Machine-learning estimates, not calculations

m-HfO2, Y-vacancy pair (Y_{Hf}–Va_{Hf}) by estimated HSE06 -> E_bind (Fermi level at the conduction band minimum, > 0 is attractive) -0.62 eV
θ-Al2O3 (space group C2/m), Ba on Al's site next to Zn on Al's site by ML-HSE06 -> E_bind ((Ba_{Al}–Zn_{Al})^2+ from Ba_{Al}^+ + Zn_{Al}^+, > 0 is attractive) 0.41 eV
4H-SiC (space group P6_3mc), P-Sn pair (P_{C}–Sn_{Si}) by ML-HSE06 -> E_bind ((P_{C}–Sn_{Si})^+ from P_{C}^+ + Sn_{Si}^0, > 0 is attractive) -0.24 eV
α-quartz SiO2 (space group P3_221), Mg-vacancy pair (Mg_{Si}–Va_{Si}) by estimated HSE06 -> E_bind ((Mg_{Si}–Va_{Si})^+ from Mg_{Si}^+ + Va_{Si}^0, > 0 is attractive) 3.46 eV